Machine-learning estimates, not calculations

Within estimated r2SCAN+rVV10, a film of full-Heusler Co2FeAl(100) on cubic zinc telluride (110) (remark: this method failed a lab check: work of separation) is found to have a work of separation of 1.8 J/m².

Within estimated r2SCAN+rVV10, a film of AlB2-type ytterbium disilicide (10-11) on cubic V3Ge(110) is found to have a work of separation of 3.7 J/m².

lead(111) in contact with N-terminated Ti3AlN(001) was studied in estimated r2SCAN+rVV10 (remark: this method has passed no lab check, and failed one on pairs that react), where its work of separation equals 1.4 J/m².

a film of NaCl-type potassium iodide (100) on rhombohedral RbLuO2(0001) was studied in estimated r2SCAN+rVV10, where its work of separation equals 0.2 J/m².

Within estimated r2SCAN+rVV10, P6/mmm TiB2(10-11) on R-3m Bi4Se3(0001) is found to have a work of separation of 1.3 J/m².

a film of rhombohedral rhodium trifluoride (10-14) on B1 cadmium oxide (100) was studied in estimated r2SCAN+rVV10, where its work of separation equals 1.4 J/m².

I4/mcm Hf2Ge(211) on Fm-3m CaS(100) was studied in estimated r2SCAN+rVV10 (remark: this method failed a lab check: work of separation), where its work of separation equals 0.9 J/m².

a film of α-Ti3SiC2(0001) on tetragonal copper tungsten sulfide (001) was studied in estimated r2SCAN+rVV10 (remark: this method failed a lab check: work of separation), where its work of separation equals 2.7 J/m².

Within estimated r2SCAN+rVV10, CuAu(101) on Ni2B(101) (CuAl2 structure) (remark: this method has passed no lab check, and failed one on pairs that react) is found to have a work of separation of 3.3 J/m².

a film of tetragonal Mo3B2(201) on cubic ScNiBi(110) was studied in estimated r2SCAN+rVV10 (remark: this method failed a lab check: work of separation), where its work of separation equals 3.1 J/m².

Within estimated r2SCAN+rVV10, a film of cubic TiW(100) [bcc (100)] on L12 TmIn3(110) is found to have a work of separation of 2.8 J/m².

Within estimated r2SCAN+rVV10, a film of cubic actinium dihydride (110) on hexagonal tantalum disilicide (0001) is found to have a work of separation of 1.9 J/m².

a film of titanium disilicide (001) [Cmcm] on cubic TiRu(100) was studied in estimated r2SCAN+rVV10, where its work of separation equals 4.5 J/m².

a film of L12-ordered CuAu3(110) on rhombohedral barium titanate (11-20) was studied in estimated r2SCAN+rVV10 (remark: this method failed a lab check: work of separation), where its work of separation equals 1.3 J/m².

Within estimated r2SCAN+rVV10, I4/mmm Gd2BiO2(001) on Fm-3m NiSi2(111) is found to have a work of separation of 2.4 J/m².

Within estimated r2SCAN+rVV10, a film of tetragonal TaMoN(001) on tetragonal Ti5Si4(101) is found to have a work of separation of 2.4 J/m².

Within estimated r2SCAN+rVV10, a film of antifluorite potassium sulfide (110) on cubic SnF3(110) is found to have a work of separation of 0.8 J/m².

a film of bct indium(101) on trigonal silicon ditelluride (10-10) was studied in estimated r2SCAN+rVV10, where its work of separation equals 0.7 J/m².

a film of full-Heusler Co2FeAl(110) on tetragonal copper indium sulfide (110) was studied in estimated r2SCAN+rVV10 (remark: this method failed a lab check: work of separation), where its work of separation equals 1.8 J/m².

antimony(0001) in contact with N-terminated tungsten carbide-type tantalum nitride (10−12) was studied in estimated r2SCAN+rVV10 (remark: this method has passed no lab check, and failed one on pairs that react), where its work of separation equals 0.5 J/m².

Within estimated r2SCAN+rVV10, a film of pyrochlore bismuth iridate (100) on monoclinic Ta2Se3(10-1) is found to have a work of separation of 0.9 J/m².

Within estimated r2SCAN+rVV10, a film of tetragonal Sr3Ti2O7(001) on orthorhombic InSbS3(001) is found to have a work of separation of 0.4 J/m².

Within estimated r2SCAN+rVV10, osmium(0001) in contact with anatase-type titanium dioxide (101) (remark: this method failed a lab check: a work of adhesion's change between two substrates) is found to have a work of separation of 1.2 J/m².

a film of cubic Laves phase LuIr2(111) on antifluorite dirhodium phosphide (111) was studied in estimated r2SCAN+rVV10, where its work of separation equals 3.3 J/m².